Surrogate-model predictions

With ML-predicted HSE, we obtain for As at the Hf position neighboring Sr at the Hf position in monoclinic HfO2 (remark: shallow levels aren't counted) a transition level ε(-1/+1) measured from the VBM of 1.18 eV. Calculations on B at the C position neighboring interstitial Li in 4H-SiC with ML-estimated HSE yield an association energy for neutral pair from neutral constituents (positive = bound) of 3.57 eV.